Values estimated by a neural network (not calculations).

crystal & symmetry & system & method & isotopically pure lattice thermal conductivity [W/(m K)] \\
\hline
orthorhombic Sc2Te3 & #44 & for T = 300 K & ML-r²SCAN+rVV10 & 4 \\
Y2Sc2Mn4Se5S5 & C2/m & at 300 K & ML-r²SCAN+rVV10 & 1.6 \\